Estimates for ideal, clean interfaces

compound	functional	remark	result
TaN(11-20) [P-62m]/Sc3InN(100) [Pm-3m] junction	ML-estimated r²SCAN+rVV10	-	separation work 3.33 J/m²
B6P(01-12) [R-3m]/CaPdF6(01-12) [R-3] junction	ML-estimated r²SCAN+rVV10	-	separation work 5.3 J/m²
ZrSi2(001) [Cmcm]/CdO(100) [Fm-3m] junction	ML-estimated r²SCAN+rVV10	this method failed a lab check: work of separation	separation work 1.76 J/m²
C2/m Hf2Te(001) on Im-3m Mo(111)	ML-estimated r²SCAN+rVV10	-	separation work 2.28 J/m²
FeRh(111) [Pm-3m]/Ba2OTe(001) [P4/nmm] junction	ML-estimated r²SCAN+rVV10	this method failed a lab check: work of separation	separation work 1.14 J/m²
CoO(100) [Fm-3m]/CaHCl(001) [P4/nmm] junction	ML-estimated r²SCAN+rVV10	-	separation work 0.42 J/m²
Fe(110)/monoclinic tungsten trioxide-structured WO3(010) interface	ML-estimated r²SCAN+rVV10	this method failed a lab check: a work of adhesion's change between two substrates	ideal work of separation (W_sep) 1.48 J/m²
BaAgP(0001) [P63/mmc]/Nd2O2Se(0001) [P-3m1] junction	ML-estimated r²SCAN+rVV10	-	separation work 0.42 J/m²
BaMoO4(001) [I41/a]/KCuO2(010) [Cmcm] junction	ML-estimated r²SCAN+rVV10	-	separation work 0.2 J/m²
Pd(111) [Fm-3m]/Pr2O2Se(01-11) [P-3m1] junction	ML-estimated r²SCAN+rVV10	this method failed a lab check: work of separation	separation work 1.74 J/m²
TiSi(001) [Pnma]/Ti3Ge(101) [I-4] junction	ML-estimated r²SCAN+rVV10	-	separation work 3.18 J/m²
BaGeO3(001) [P212121]/BaMoO4(101) [I41/a] junction	ML-estimated r²SCAN+rVV10	-	separation work 0.63 J/m²
R-3m TlErS2(0001) on R-3m KSmS2(0001)	ML-estimated r²SCAN+rVV10	-	separation work 0.71 J/m²
SrSn(010) [Cmcm]/NbPd3(112) [I4/mmm] junction	ML-estimated r²SCAN+rVV10	-	separation work 1.76 J/m²
F-43m NiMnSb(100) on Cmcm YSi(111)	ML-estimated r²SCAN+rVV10	-	separation work 2.49 J/m²
KO(010) [Cmce]/AgAlTe2(101) [I-42d] junction	ML-estimated r²SCAN+rVV10	-	separation work 0.37 J/m²
Ti(0001) [P63/mmc]/VNi3(112) [I4/mmm] junction	ML-estimated r²SCAN+rVV10	-	separation work 5.18 J/m²
Fm-3m HfC(100) on P21/c LaVO4(011)	ML-estimated r²SCAN+rVV10	this method failed a lab check: work of separation	separation work 0.61 J/m²
RuGa2(001) [Fddd]/NiF2(101) [P42/mnm] junction	ML-estimated r²SCAN+rVV10	-	separation work 1.07 J/m²
ThRh3(100) [Pm-3m]/Ba2In2O5(100) [Ima2] junction	ML-estimated r²SCAN+rVV10	this method failed a lab check: work of separation	separation work 2.35 J/m²
NiB(010) [Cmcm]/LaNi2(110) [Fd-3m] junction	ML-estimated r²SCAN+rVV10	-	separation work 3.34 J/m²
Ta5B6(111) [Cmmm]/Na(100) [Im-3m] junction	ML-estimated r²SCAN+rVV10	-	separation work 1.36 J/m²
Au(111) [Fm-3m]/PdAs2(111) [Pa-3] junction	ML-estimated r²SCAN+rVV10	-	separation work 1.88 J/m²
P4/nmm Bi2OS2(001) on I4mm BaSrTi2O6(110) [perovskite (100)]	ML-estimated r²SCAN+rVV10	-	separation work 1.23 J/m²
Ag3Sn(100) [Pmmn]/ZnTiO3(0001) [R-3] junction	ML-estimated r²SCAN+rVV10	this method failed a lab check: work of separation	separation work 0.89 J/m²
Pt(111) [Fm-3m]/Pd4S(110) [P-421c] junction	ML-estimated r²SCAN+rVV10	-	separation work 3.47 J/m²
Co(0001) on N-ended Ti3AlN(001) (antiperovskite structure)	ML-estimated r²SCAN+rVV10	this method has passed no lab check, and failed one on pairs that react	ideal work of separation (W_sep) 3.48 J/m²
Nb3Sn(111) [Pm-3n]/Ti2O(10-10) [P-3m1] junction	ML-estimated r²SCAN+rVV10	-	separation work 4.13 J/m²
Xe(110) [Fm-3m]/Ba2BiSbO6(11-20) [R-3] junction	ML-estimated r²SCAN+rVV10	-	separation work 0.19 J/m²
Fm-3m Ir(111) on Fm-3m NdS(100)	ML-estimated r²SCAN+rVV10	-	separation work 2.76 J/m²
P63/mmc Ta3AlC2(0001) on Pm-3m ScRh3(111)	ML-estimated r²SCAN+rVV10	-	separation work 5.22 J/m²
Ba3P2O8(0001) [R-3m]/BaMg2Sb2(0001) [P-3m1] junction	ML-estimated r²SCAN+rVV10	-	separation work 0.53 J/m²